Q: What does ML-r2SCAN+rVV10 with HSE06 band edges give for a Mg substitutional on Ga in ordered AgGaTe1.5Se0.5 in C2 (remark: further charges may be stable)?
A: The transition level above valence band (0/-1) is 0.02 eV.